Estimates for ideal, clean interfaces

* ScNi<sub>2</sub>(100) on a Nb<sub>4</sub>O<sub>5</sub>(100) substrate: ML-predicted r²SCAN+rVV10 work of separation 4.2 J/m²
* P63/mmc Lu(0001) on Fm-3m LaP(100): ML-predicted r²SCAN+rVV10 (remark: this method failed a lab check: work of separation) work of separation 2 J/m²
* Pb(111) on WC-ended W2C(110) (ζ-Fe2N structure): ML-predicted r²SCAN+rVV10 (remark: this method has passed no lab check, and failed one on pairs that react) work of separation 1.9 J/m²
* Tc(10-10) on a TaRuSb(110) substrate: ML-predicted r²SCAN+rVV10 (remark: this method failed a lab check: work of separation) work of separation 3.7 J/m²
* Y<sub>2</sub>C(10-14) on a TiAlN<sub>2</sub>(001) [rock salt (100)] substrate: ML-predicted r²SCAN+rVV10 work of separation 1.7 J/m²
* Al(001) on an ε-TaN-type TaN(10−11) substrate: ML-predicted r²SCAN+rVV10 (remark: this method has passed no lab check, and failed one on pairs that react) work of separation 2.6 J/m²
* Ru<sub>7</sub>B<sub>3</sub>(10-10) on a MgB<sub>2</sub>(10-11) substrate: ML-predicted r²SCAN+rVV10 work of separation 3.9 J/m²
* FeNi<sub>3</sub>(100) on a TaNi<sub>3</sub>(001) substrate: ML-predicted r²SCAN+rVV10 work of separation 4.5 J/m²
* LiZn(100) on a PdP<sub>2</sub>O<sub>6</sub>(010) substrate: ML-predicted r²SCAN+rVV10 (remark: this method failed a lab check: work of separation) work of separation 1.4 J/m²
* PbSe(100) on a RbNdS<sub>2</sub>(10-14) substrate: ML-predicted r²SCAN+rVV10 work of separation 0.7 J/m²
* Sc<sub>5</sub>Ge<sub>3</sub>(10-10) on a Ba<sub>2</sub>MgWO<sub>6</sub>(110) substrate: ML-predicted r²SCAN+rVV10 (remark: this method failed a lab check: work of separation) work of separation 2.1 J/m²
* Pt(100) on a FeGa<sub>3</sub>(001) substrate: ML-predicted r²SCAN+rVV10 (remark: this method failed a lab check: work of separation) work of separation 4.2 J/m²
* Ga(010) on MoSi2(110) (molybdenum disilicide structure): ML-predicted r²SCAN+rVV10 (remark: this method has passed no lab check, and failed one on pairs that react) work of separation 2.3 J/m²
* MgAg(100) on a BeSe(100) substrate: ML-predicted r²SCAN+rVV10 (remark: this method failed a lab check: work of separation) work of separation 1.1 J/m²
* rhombohedral Al<sub>2</sub>O<sub>3</sub>(0001) on a La<sub>2</sub>O<sub>2</sub>S(0001) substrate: ML-predicted r²SCAN+rVV10 work of separation 1.7 J/m²
* KErS<sub>2</sub>(10-14) on an AlSb(110) substrate: ML-predicted r²SCAN+rVV10 work of separation 0.6 J/m²